formula & space group & theory & ε1 at 633 nm \\
\hline
GaPtAl5 & P4/mmm & ML-r²SCAN & -13 \\
SrY4As5 & Immm & ML-r²SCAN+rVV10 & 5 \\
Cd2AlBi2 & Ibam & ML-r²SCAN+rVV10 & -8 \\
Sc4Fe2OsPdC2 & C222 & ML-r²SCAN & 2 \\
Ni4Se & P-42_1c & ML-r²SCAN & -2 \\
BeScHf2N4 & Imma & ML-r²SCAN & 2 \\
Pt2Zn4RhCu & P-6m2 & ML-r²SCAN & -8 \\
Ba3ScAl4 & Cmmm & ML-r²SCAN+rVV10 & -1 \\